None of the values below was calculated or measured; each is a machine-learned estimate of what the named method would yield. Some random noise has been added.

The predicted segregation energy (negative when the best interface site is more stable than a site inside the semiconductor) for substitutional Be at the junction of Tl (hcp) and Ge(111) (remark: an idealized interface), using ML-DFT (r2SCAN), is -0.3 eV.
The table lists the ML-DFT (r2SCAN) minimum segregation energy (interface minus semiconductor interior, at the most favourable site) for an extra O atom between lattice sites at the Si(100) face beneath a layer of Pt3Pb (relaxed from COD 1523554) (remark: an idealized interface) as -0.63 eV.
The ML-DFT (r2SCAN) data give the film-substrate work of separation (including relaxation, with the impurity remaining on the surface where it is more stable) for a layer of CuPd(110) on a substrate of La2SiO5(-101) with 1.2e15 atoms/cm² of Cl sandwiched between them (remark: not checked against measurements) as 0.82 J m⁻².
The short answer is that the ML-hybrid DFT (HSE06) binding energy E_b for neutral pair from neutral constituents (> 0 is attractive) for a Ta–Ru defect pair (Ta_i–Ru_Ga) in alpha-GaN is 3.3 eV.
Our ML-DFT (r2SCAN) estimate of the segregation energy (dopant energy at the best interface site minus that inside the semiconductor) for interstitial Ni placed at the NiSi2-on-SiGe(110) interface (remark: an idealized interface) is -1.0 eV.
The short answer is that the ML-DFT (r2SCAN) minimum segregation energy (interface minus semiconductor interior, at the most favourable site) for a single Ti interstitial at the interface between HfGe and Si(110) (remark: an idealized interface) is -2.1 eV.
The interface segregation energy (referenced to the dopant inside the semiconductor, negative if the best interface site attracts it) obtained with ML-DFT (r2SCAN) for the Nb_i defect located at the Si(100)/Zr0.6Tm0.4O1.54N0.17 boundary (remark: an idealized interface; a learned potential made the glass) is -8.00 eV.
Q: What is the ML-hybrid DFT (HSE06) E_bind (energy cost of separating the pair) for neutral pair from neutral constituents for the complex formed by lanthanum substituting for gallium and an interstitial tantalum atom in zinc-blende GaAs (F-43m, No. 216)? A: about 1.17 eV.
The relaxed separation work (lower of the values for leaving the impurity on the film or on the substrate) that ML-DFT (r2SCAN) assigns to a layer of Ga(010) on a substrate of NiSi2(110) with O at an areal density of 5.9 nm^-2 sandwiched between them (remark: not checked against measurements) is about 0.9 J m⁻².
The entry for Bi on the Ge sublattice in the interfacial region of Zn/Ge(100) (remark: an idealized interface) records the ML-DFT (r2SCAN) segregation energy (energy change on moving the dopant from inside the semiconductor to its most stable interface site) as -1.4 eV.
The ML-hybrid DFT (HSE06) binding energy (positive if they attract) (between neutral defects) for a vacancy of O next to interstitial B in hexagonal La2O3 (P-3m1) is 2.3 eV.
This section concerns a dopant-vacancy complex of composition AsGa2V in diamond-cubic Ge (Fd-3m) (remark: all defects neutral), whose total binding energy in ML-hybrid DFT (HSE06) is 2.6 eV.
Result for substitutional Se on the Si site placed at the Y0.8Sr0.2O1.4-on-Si(100) interface (remark: an idealized interface; a learned potential made the glass), ML-DFT (r2SCAN) level, interfacial dopant segregation energy: -0.7 eV.
ML-hybrid DFT (HSE06) predicts the interstitial detachment energy (cost of moving the added interstitial far from the cluster, all species neutral) for a vacancy whose nearest neighbours include three Te in diamond-cubic Ge (Fd-3m) with an extra W atom between lattice sites attached to be 1.4 eV.
ML-hybrid DFT (HSE06) | a complex of a Pt substitutional and a S substitutional (PtGe–SGe) in α-germanium | binding energy (positive if they attract) (between neutral defects) | 1.78 eV
Within ML-DFT (r2SCAN), the segregation energy (dopant energy at the best interface site minus that inside the semiconductor) for one Nb atom in an interstitial position at the plane of contact between ZrGe and Si(111) (remark: an idealized interface) comes to -1.60 eV.
The ML-hybrid DFT (HSE06) functional places the E_bind (energy cost of separating the pair) for neutral defects for the (Ag(Ge)–Ptᵢ) defect complex in zinc-blende SiGe (compositionally ordered alloy) at 1.4 eV.
Property: binding energy E_b (positive = bound) for neutral pair from neutral constituents; system: interstitial Nb next to interstitial Pt in α-quartz SiO2 (P3221); ML-hybrid DFT (HSE06) value: 2.7 eV.
